Neither calculated nor measured, every value below is a machine-learned model's estimate of what the named method would find. Some random noise has been added.

For the binding energy (neutral pair from neutral constituents, positive = bound) of a molybdenum–vacancy defect pair (Mo$_{\mathrm{Ca}}$–Va$_{\mathrm{Ca}}$) in cubic CaF$_{2}$, ML-HSE06 yields 7.6 eV.
In ML-HSE06, the binding energy of the complex (neutral pair from neutral constituents, isolated defects minus complex) associated with C_{O}-Cu_{i} in sinoite (disilicon dinitride oxide) is about 4.4 eV.
Note that the ML-HSE06 binding energy (positive if they attract) (between neutral defects) for Cl on O's site next to Mg on Cu's site in Cu2O (Pn-3m) is about 0.7 eV.
The table lists the ML-HSE06 pair binding energy (neutral defects, positive = bound) for interstitial vanadium adjacent to a Pd substitutional on Si in zircon-type HfO₄Si as 9.0 eV.
Entry for the Fe interstitial paired with a Br-for-N substitution (Fe_i–Br_N) in gallium mononitride (GaN): ML-HSE06 binding energy (positive if they attract) (between neutral defects) = 0.1 eV.
The table lists the ML-HSE06 binding energy of the complex for neutral defects (energy cost of separating the pair) for a complex of substitutional Pd on the Sn site and an interstitial N atom in tetragonal SnO as 0.7 eV.
In the case of the Cr–B complex (Cr_i–B_i) in beta-gallia, the complex binding energy (neutral defects, positive = bound) from ML-HSE06 is 0.4 eV.
When a vacancy of O next to Zr on Cu's site in Cu2O (Pn-3m) is treated with ML-HSE06, the binding energy (positive if they attract) (between neutral defects) is 0.68 eV.
Modelling the hydrogen–strontium complex (Hᵢ–Sr_{W}) in 2H-WS₂ with ML-HSE06, one finds that the binding energy of the complex (energy released on pairing) for neutral pair from neutral constituents is 1.5 eV.
For the binding energy (positive if they attract) (between neutral defects) for an antimony–lithium defect pair (Sb$_\text{O}$–Li$_\text{i}$) in α-quartz germanium dioxide, the ML-HSE06 value is about 1.9 eV.
